## monoclinic Cd$_2$ScRuS$_6$ (P2$_1$/c, #14)
ML-r²SCAN results
mean electron mass: 1.43 m_e

## monoclinic PdO$_3$(Br$_2$O$_4$) (P2$_1$, #4)
ML-r²SCAN+rVV10 results
estimated band gap: 1.35 eV

## orthorhombic Mn$_2$Pt$_4$Zn$_3$ (Pmc2$_1$, #26)
ML-r²SCAN results
plasma frequency: 4.00 eV

## amorphous Ge21Ga17S36Se26
ML-r²SCAN+D3 results
remark: a learned potential made the glass
formation energy: -0.41 eV/atom